These calculated values have been blurred a little, so none is exact

With approximate HSE06, we obtain for the nearest-neighbour pair of the O vacancy and a single O vacancy in rock-salt MgO a binding energy (positive if they attract) (v_O(+1) + v_O(+1) → v_O–v_O(+2)) of -0.21 eV.
Calculations on interstitial Zr atoms, q = +2 in ZnSe (zinc-blende, unpaired electrons: 2) with approximate r2SCAN (remark: The search reached its limit of time before it had tried every likely hop, so a lower path is likelier than usual; If the spin changes on the way, to 0 unpaired electrons, the barrier in r2SCAN could be as low as 0.74 eV; If the spin changes on the way, to 0 unpaired electrons, the barrier in HSE06 could be as low as 0.90 eV) yield a migration barrier (in all three dimensions) of 1.28 eV.